Formula & Symmetry & Method & Result \\
\hline
triclinic cesium potassium iron oxide (Cs$_{2}$K$_{2}$Fe$_{2}$O$_{5}$) & P$\bar{1}$, #2 & ML-r²SCAN+U & m$_{h}$* 21.2 m_e \\
monoclinic C$_{6}$H$_{6}$ClN$_{3}$ & P2$_{1}$/c, #14 & ML-r²SCAN+rVV10 & m$_{h}$* 6.0 m_e \\
tetragonal francium yttrium sulfide (FrYS$_{4}$) & P4/nbm, #125 & ML-r²SCAN+rVV10 & m$_{h}$* 0.52 m_e \\
tetragonal AuBeCaS$_{8}$SbSi$_{2}$ & I$\bar{4}$2m, #121 & ML-r²SCAN+rVV10 & m$_{h}$* 2.05 m_e \\
AgGa4I5 & I4/m & ML-r²SCAN+rVV10 & m$_{h}$* 0.35 m_e \\
Cu4GeS2F4 & P4/mnc & ML-r²SCAN+rVV10 & m$_{h}$* 1.97 m_e \\
triclinic lithium iron vanadium oxide (LiFeV$_{2}$O$_{6}$) & P1, #1 & ML-r²SCAN+U & m$_{h}$* 10.6 m_e \\
monoclinic Mg$_{3}$O$_{4}$SeSi & P2$_{1}$, #4 & ML-r²SCAN+rVV10 & m$_{h}$* 2.90 m_e \\
hexagonal As$_{3}$Ca$_{2}$ClO$_{12}$Sn$_{3}$ & P6$_{3}$/m, #176 & ML-DFT (r2SCAN) & m$_{h}$* 1.70 m_e \\
monoclinic lead cerium fluoride (PbCeF$_{6}$) & P2/c, #13 & ML-DFT (r2SCAN) & m$_{h}$* 2.09 m_e \\
tetragonal thallium manganese fluoride (Tl$_{2}$MnF$_{4}$) & I4/mmm, #139 & ML-r²SCAN+U+rVV10 & m$_{h}$* 12.9 m_e \\
cubic Mg$_{4}$N$_{12}$P$_{6}$S & I$\bar{4}$3m, #217 & ML-DFT (r2SCAN) & m$_{h}$* 4.4 m_e \\
La6RhO12 & R-3 & ML-DFT (r2SCAN) & m$_{h}$* 7.5 m_e \\
monoclinic cobalt mercury vanadium oxide (CoHgVO$_{4}$) & C2, #5 & ML-DFT (r2SCAN) & m$_{h}$* 2.50 m_e \\
Cs4KCuO2S & P4/mmm & ML-r²SCAN+rVV10 & m$_{h}$* 2.41 m_e \\
Sr2InAlO5 & Cmc21 & ML-DFT (r2SCAN) & m$_{h}$* 4.4 m_e \\
monoclinic niobium thallium oxide (NbTlO$_{4}$) & P2$_{1}$, #4 & ML-DFT (r2SCAN) & m$_{h}$* 2.83 m_e \\
BaMg2Te2 & Fddd & ML-DFT (r2SCAN) & m$_{h}$* 0.93 m_e \\
monoclinic Ga$_{2}$Ge$_{9}$In$_{3}$N$_{17}$ & C2/m, #12 & ML-DFT (r2SCAN) & m$_{h}$* 1.90 m_e \\
monoclinic Ag$_{5}$Cl$_{16}$Cs$_{3}$I$_{4}$Pb$_{6}$ & P2$_{1}$, #4 & ML-r²SCAN+rVV10 & m$_{h}$* 0.98 m_e \\
hexagonal H$_{3}$O$_{9}$P$_{3}$Tl$_{2}$ & P6$_{3}$/m, #176 & ML-r²SCAN+U & m$_{h}$* 2.92 m_e \\
triclinic F$_{2}$H$_{8}$O$_{2}$Si$_{12}$ & P1, #1 & ML-r²SCAN+rVV10 & m$_{h}$* 1.18 m_e \\
monoclinic lithium cobalt scandium oxide (Li$_{4}$CoSc$_{3}$O$_{8}$) & P2/m, #10 & ML-r²SCAN+U & m$_{h}$* 4.9 m_e \\
NaHgBr3 & Pnma & ML-r²SCAN+rVV10 & m$_{h}$* 2.35 m_e \\
monoclinic thallium mercury oxide (TlHgO) & C2/m, #12 & ML-HSE06 with spin-orbit coupling where it matters, averaged at 300 K, over all directions & average hole effective mass (HSE06) 0.65 m_e \\
FrCuSb2Se4·H2O & Pnma & ML-DFT (r2SCAN) & m$_{h}$* 1.41 m_e \\
triclinic C$_{12}$H$_{9}$F$_{3}$N$_{2}$Ge & P$\bar{1}$, #2 & ML-r²SCAN+rVV10 & m$_{h}$* 5.2 m_e \\
rhombohedral As$_{6}$Cs$_{6}$K$_{2}$Mg$_{3}$Si & R3, #146 & ML-r²SCAN+rVV10 & m$_{h}$* 2.72 m_e \\
orthorhombic Co$_{2}$Ge$_{3}$Nb$_{2}$O$_{14}$ & Amm2, #38 & ML-r²SCAN+U & m$_{h}$* 3.3 m_e \\
triclinic C$_{11}$H$_{12}$FNO$_{4}$ & P$\bar{1}$, #2 & ML-r²SCAN+rVV10 & m$_{h}$* 10.5 m_e \\
monoclinic Cr$_{2}$I$_{2}$SSe & C2, #5 & ML-r²SCAN+rVV10 & m$_{h}$* 1.13 m_e \\
triclinic C$_{9}$H$_{8}$F$_{7}$NSi & P$\bar{1}$, #2 & ML-r²SCAN+rVV10 & m$_{h}$* 6.8 m_e \\